Calculated results with some random noise added

According to approximate HSE06, S on N's site next to Sc on Al's site in wurtzite AlN (P63mc) has an association energy for (S_N–Sc_Al) (q = +1) formed from S_N (q = +1) + Sc_Al (q = 0) (isolated defects minus complex) of 0.32 eV.